Machine-learning estimates, not calculations

compound	functional	remark	interface separation energy [J m⁻²]
hexagonal Hf(0001)/orthorhombic Pd3Te2(110) interface	surrogate r2SCAN+rVV10	-	3.77
cubic TaN(100)/α-BaCu2Se2(001) interface	surrogate r2SCAN+rVV10	this method failed a lab check: work of separation	1.8